Estimated by a model fitted to DFT

estimated HSE06 run on 4H-SiC [P63mc], interstitial Cr next to interstitial H finished: Eb (> 0 is attractive) for Cr_i^•• + H_i^• → (Cr_i–H_i)^••• = -0.44 eV